{"compound": "Ca4Si4SbAsN6", "space_group": "P21", "method": "ML-r²SCAN", "remark": "without LO-TO splitting", "top zone-centre optical mode [cm⁻¹]": 977}
{"compound": "Sn2NdHo3O8", "space_group": "Pn-3m", "method": "ML-r²SCAN", "remark": "without LO-TO splitting", "top zone-centre optical mode [cm⁻¹]": 676}
{"compound": "HfTaMo", "space_group": "Imma", "method": "ML-r²SCAN", "remark": "without LO-TO splitting", "top zone-centre optical mode [cm⁻¹]": 278}
{"compound": "Np2OF8", "space_group": "Immm", "method": "ML-r²SCAN+rVV10", "remark": "without LO-TO splitting", "top zone-centre optical mode [cm⁻¹]": 748}
{"compound": "LiErO2", "space_group": "R-3m", "method": "ML-HSE", "remark": "without LO-TO splitting", "top zone-centre optical mode [cm⁻¹]": 558}
{"compound": "aluminium telluride (Al2Te3)", "space_group": "Cc", "method": "ML-HSEsol", "remark": "without LO-TO splitting", "top zone-centre optical mode [cm⁻¹]": 371}
{"compound": "La2WO6", "space_group": "P212121", "method": "ML-r²SCAN", "remark": "without LO-TO splitting", "top zone-centre optical mode [cm⁻¹]": 839}
{"compound": "Ir3P4H3", "space_group": "Cmc21", "method": "ML-HSEsol", "remark": "without LO-TO splitting", "top zone-centre optical mode [cm⁻¹]": 2053}
{"compound": "Na2Sr3I8", "space_group": "R-3m", "method": "ML-HSE", "remark": "without LO-TO splitting", "top zone-centre optical mode [cm⁻¹]": 163}
{"compound": "Ba2CrO3F", "space_group": "P4/nmm", "method": "ML-r²SCAN+U", "remark": "without LO-TO splitting", "top zone-centre optical mode [cm⁻¹]": 590}
{"compound": "HfNi3B2", "space_group": "P6/mmm", "method": "ML-r²SCAN", "remark": "without LO-TO splitting", "top zone-centre optical mode [cm⁻¹]": 641}
{"compound": "LiV2CS2", "space_group": "P-3m1", "method": "ML-r²SCAN", "remark": "without LO-TO splitting", "top zone-centre optical mode [cm⁻¹]": 667}
{"compound": "In3AsS3", "space_group": "Cm", "method": "ML-r²SCAN", "remark": "without LO-TO splitting", "top zone-centre optical mode [cm⁻¹]": 336}
{"compound": "TmTaS4", "space_group": "P-1", "method": "ML-r²SCAN", "remark": "without LO-TO splitting", "top zone-centre optical mode [cm⁻¹]": 412}
{"compound": "In2Cu2O5", "space_group": "C2/m", "method": "ML-r²SCAN", "remark": "without LO-TO splitting", "top zone-centre optical mode [cm⁻¹]": 621}
{"compound": "(O2)LaF6", "space_group": "P-1", "method": "ML-r²SCAN+rVV10", "remark": "without LO-TO splitting", "top zone-centre optical mode [cm⁻¹]": 1854}
{"compound": "La5Zn2Si5H32C15O15", "space_group": "P3", "method": "ML-r²SCAN+rVV10", "remark": "without LO-TO splitting", "top zone-centre optical mode [cm⁻¹]": 3426}
{"compound": "IrSi5P3", "space_group": "P1", "method": "ML-r²SCAN", "remark": "without LO-TO splitting", "top zone-centre optical mode [cm⁻¹]": 529}
{"compound": "SrCuTeF", "space_group": "P4/nmm", "method": "ML-r²SCAN", "remark": "without LO-TO splitting", "top zone-centre optical mode [cm⁻¹]": 265}
{"compound": "Ag2CdSiSeS3", "space_group": "Cm", "method": "ML-HSEsol", "remark": "without LO-TO splitting", "top zone-centre optical mode [cm⁻¹]": 513}
{"compound": "C16H10N4O5", "space_group": "C2/c", "method": "ML-r²SCAN+rVV10", "remark": "without LO-TO splitting", "top zone-centre optical mode [cm⁻¹]": 3245}
{"compound": "CuMgTiO4", "space_group": "Cmcm", "method": "ML-r²SCAN+U", "remark": "without LO-TO splitting", "top zone-centre optical mode [cm⁻¹]": 806}
{"compound": "NaDyS2", "space_group": "R-3m", "method": "ML-r²SCAN+rVV10", "remark": "without LO-TO splitting", "top zone-centre optical mode [cm⁻¹]": 280}
{"compound": "K3LuSi2O7", "space_group": "P63/mmc", "method": "ML-r²SCAN", "remark": "without LO-TO splitting", "top zone-centre optical mode [cm⁻¹]": 1093}